platinum silver telluride Pt₂AgTe₃ in P3̄m1 by ML-r2SCAN => ⟨ε2^inter⟩ (800–2500 nm) 26.1